Within ML-DFT-r2SCAN, Ca3Al10Ga5Ag6 [P-6m2] is found to have a states at Fermi level of 0.276 per eV per atom. Within ML-DFT-r2SCAN, SrCu4P3 [P4/mmm] is found to have a states at Fermi level of 0.271 per eV per atom. Within ML-DFT-r2SCAN, Nb5Mg [P4/mmm] is found to have a states at Fermi level of 1.02 per eV per atom. Rh2AlSi2 [P-3m1] was studied in ML-DFT-r2SCAN, where its states at Fermi level equals 0.245 per eV per atom. Within ML-DFT-r2SCAN, KZr4In9SiRh3 [Cmmm] is found to have a states at Fermi level of 0.434 per eV per atom. Zr12Nb6In7Te15N6 [P1] was studied in ML-DFT-PBEsol, where its states at Fermi level equals 0.295 per eV per atom. Zr4TaIn3 [I4/mmm] was studied in ML-DFT-r2SCAN, where its states at Fermi level equals 0.493 per eV per atom. Within ML-DFT-r2SCAN, La3Y2Si6Tc2Rh [R3m] is found to have a states at Fermi level of 0.507 per eV per atom. La5CuPb3 [P63/mcm] was studied in ML-DFT-r2SCAN, where its states at Fermi level equals 0.61 per eV per atom. Within ML-r²SCAN+rVV10, CsPd9Ag6S2 [P-3] is found to have a states at Fermi level of 0.407 per eV per atom. Sc6Ge7I [Cmcm] was studied in ML-r²SCAN+rVV10, where its states at Fermi level equals 0.405 per eV per atom. Ti9Ge4Si3 [I-42m] was studied in ML-DFT-r2SCAN, where its states at Fermi level equals 0.65 per eV per atom. Within ML-DFT-r2SCAN, Na3O4 [R-3m] is found to have a states at Fermi level of 0.369 per eV per atom. ScRhZn11 [C2/m] was studied in ML-DFT-r2SCAN, where its states at Fermi level equals 0.351 per eV per atom. SrMg2Pt3 [P6/mmm] was studied in ML-DFT-r2SCAN, where its states at Fermi level equals 0.364 per eV per atom. Hg4BeSe5 [I-4m2] was studied in ML-DFT-PBEsol, where its states at Fermi level equals 0.0130 per eV per atom. Within ML-DFT-r2SCAN, W15IrZn16 [C2] is found to have a states at Fermi level of 0.330 per eV per atom. ScAu2Mn [P4/mmm] was studied in ML-DFT-r2SCAN, where its states at Fermi level equals 0.462 per eV per atom. LaMnNbTePt [Pmmm] was studied in ML-DFT-r2SCAN, where its states at Fermi level equals 0.531 per eV per atom. Within ML-r²SCAN+U, Ag4FeRhO6 [C2] is found to have a states at Fermi level of 0.296 per eV per atom. Ba3V4Pd3 [P21/m] was studied in ML-DFT-r2SCAN, where its states at Fermi level equals 0.66 per eV per atom. Y2AgAs [Cmcm] was studied in ML-r²SCAN+rVV10, where its states at Fermi level equals 0.493 per eV per atom. Within ML-DFT-r2SCAN, Ni3MnO7 [P-1] is found to have a states at Fermi level of 0.145 per eV per atom. NbPdW [C2/c] was studied in ML-DFT-r2SCAN, where its states at Fermi level equals 0.63 per eV per atom.